Machine-learning estimates, not calculations

Hf-site Y complexed with the vanadium interstitial in ferroelectric orthorhombic hafnia was studied in surrogate HSE06, where its E_b (> 0 is attractive) for E_F at midgap equals 0.56 eV.